# Approximate values from a learned model for possibly hypothetical materials (not simulated directly)

Task: estimate the ML-DFT-r2SCAN result for the barium lutetium oxide BaLu2O4 (I41, No. 80).
Answer: ν 0.297

Q: What does ML-DFT-r2SCAN give for intermetallic Cr4Zn3 (I4/mmm, No. 139)?
A: The ν is 0.193.

Q: What does ML-r2SCAN+rVV10 give for F5O8 (F-43m, No. 216)?
A: The ν is 0.332.

Task: estimate the ML-DFT-r2SCAN result for the hafnium carbide Hf3C2 (C2/m, No. 12).
Answer: ν 0.222

Q: What does ML-DFT-r2SCAN give for La8Y2Cr8InGe4 (P-6m2, No. 187)?
A: The ν is 0.252.

Q: What does ML-DFT-r2SCAN give for the scandium bismuth rhodium selenide Sc4Bi3Rh3Se5 (P-4, No. 81)?
A: The ν is 0.322.

Task: estimate the ML-DFT-r2SCAN result for the barium zinc aluminum fluoride BaZnAlF7 (P21/c, No. 14).
Answer: ν 0.307

Task: estimate the ML-r2SCAN+rVV10 result for Er6PtTe3Se2 (C2/m, No. 12).
Answer: ν 0.266

Task: estimate the ML-DFT-r2SCAN result for the lanthanum magnesium copper germanide La4Mg4CuGe6 (P4/mmm, No. 123).
Answer: ν 0.217

Task: estimate the ML-DFT-r2SCAN result for B2S3 (P-4c2).
Answer: ν 0.187

Task: estimate the ML-DFT-r2SCAN result for Mn5Zn2Si10Ni3 (P21/m, No. 11).
Answer: ν 0.242

Q: What does ML-DFT-r2SCAN give for the bismuth yttrium selenide BiY6Se5 (C2/m, No. 12)?
A: The ν is 0.281.